Q: What does ML-r2SCANh give for tetragonal As$_{2}$BeSi in I$\bar{4}$2d (remark: without LO-TO splitting)?
A: The highest zone-center phonon frequency is 552 cm⁻¹.

Task: estimate the ML-HSEsol result for triclinic Cl$_{6}$Cu$_{2}$Hg$_{3}$Se$_{2}$Tl$_{2}$ in P$\bar{1}$ (remark: without LO-TO splitting).
Answer: highest zone-center phonon frequency 304 cm⁻¹

Q: What does ML-r²SCAN give for monoclinic Ga$_{9}$Pd$_{2}$ in P2$_{1}$/c (remark: without LO-TO splitting)?
A: The highest zone-center phonon frequency is 250 cm⁻¹.

Task: estimate the ML-r2SCAN+U result for triclinic F$_{6}$MoSn in P$\bar{1}$ (remark: without LO-TO splitting).
Answer: highest zone-center phonon frequency 580 cm⁻¹

Q: What does ML-r2SCAN+rVV10 give for tetragonal BiCa$_{2}$ORbZn$_{2}$ in I4mm (remark: without LO-TO splitting)?
A: The highest zone-center phonon frequency is 407 cm⁻¹.

Task: estimate the ML-r2SCAN+U result for trigonal BaFeO$_{6}$Sc$_{2}$ in P$\bar{3}$ (remark: without LO-TO splitting).
Answer: highest zone-center phonon frequency 675 cm⁻¹

Task: estimate the ML-r2SCANh result for Ba3V4Pb3O16 in C2 (remark: without LO-TO splitting).
Answer: highest zone-center phonon frequency 910 cm⁻¹

Task: estimate the ML-r²SCAN result for monoclinic O$_{2}$SY$_{2}$ in C2 (remark: without LO-TO splitting).
Answer: highest zone-center phonon frequency 509 cm⁻¹

Q: What does ML-r2SCAN+U give for FeLa(AsO4)2 in I-4m2 (remark: without LO-TO splitting)?
A: The highest zone-center phonon frequency is 899 cm⁻¹.

Task: estimate the ML-r²SCAN result for monoclinic CeS$_{4}$Tl$_{5}$ in C2/m (remark: without LO-TO splitting).
Answer: highest zone-center phonon frequency 235 cm⁻¹

Task: estimate the ML-r2SCAN+rVV10 result for monoclinic NiO$_{7}$Se$_{2}$Sn in P2$_{1}$/c (remark: without LO-TO splitting).
Answer: highest zone-center phonon frequency 891 cm⁻¹

Task: estimate the ML-r²SCAN result for Sr6La3Mg3Ir3RuO23 in C2/m (remark: without LO-TO splitting).
Answer: highest zone-center phonon frequency 775 cm⁻¹

Q: What does ML-r2SCAN+U+rVV10 give for triclinic F$_{3}$FeMn in P$\bar{1}$ (remark: without LO-TO splitting)?
A: The highest zone-center phonon frequency is 447 cm⁻¹.

Q: What does ML-r2SCAN+rVV10 give for hexagonal CuGeLa$_{3}$Se$_{7}$ in P6$_{3}$ (remark: without LO-TO splitting)?
A: The highest zone-center phonon frequency is 300 cm⁻¹.

Task: estimate the ML-r²SCAN result for triclinic AgBa$_{24}$Mo$_{7}$O$_{48}$ in P$\bar{1}$ (remark: without LO-TO splitting).
Answer: highest zone-center phonon frequency 803 cm⁻¹

Q: What does ML-r2SCANh give for K7NaNb8S16F16 in C2 (remark: without LO-TO splitting)?
A: The highest zone-center phonon frequency is 668 cm⁻¹.